Surrogate-model predictions

| compound | symmetry | case | theory | result |
|---|---|---|---|---|
| 4H-SiC | - | Mn interstitial with Ga substituting for Si as its nearest neighbour | ML-HSE06 | binding energy of the pair in charge state +2 1.66 eV |
| wurtzite GaN | - | single Be atom replacing Ga in the first coordination shell of an extra Cr atom between lattice sites | ML-predicted HSE06 | binding energy of the complex formed via Be_Ga(-1) + Cr_i(+1) → Be_Ga–Cr_i(0) 1.42 eV |
| silicon | - | Mo on Si's site next to interstitial Li | ML-HSE06 | fixed-charge binding energy for Mo_Si(0) + Li_i(+1) + e⁻ → Mo_Si–Li_i(0) 0.36 eV |
| bixbyite In2O3 | - | beryllium at an indium site next to yttrium replacing an indium atom | ML-estimated HSE06 | binding energy of the complex formed via Be_In(+1) + Y_In(0) → Be_In–Y_In(+1) 0.37 eV |
| crystalline InGaZnO4, with Ga and Zn ordered in rows | - | nearest-neighbour pair of the Be-on-Zn substitution and the Mg_In substitutional defect | ML-estimated HSE06 | energy gain upon Be_Zn(0) + Mg_In(-1) → Be_Zn–Mg_In(-1) -0.03 eV |
| CaF2 | Fm-3m | C_Ca-Sr_Ca pair | estimated HSE06 | pair binding energy at total charge -6 1.05 eV |
| HfZrO4 | Pc | Fe on the Zr sublattice immediately neighbouring the Sr-on-Hf substitution, an ordered alloy | ML-estimated HSE06 | neutral binding energy 0.84 eV |
| alpha-SnO | P4/nmm | Mn_i defect and Mg at a site normally held by Sn side by side | ML-HSE06 | binding energy, neutral complex from neutral partners 1.89 eV |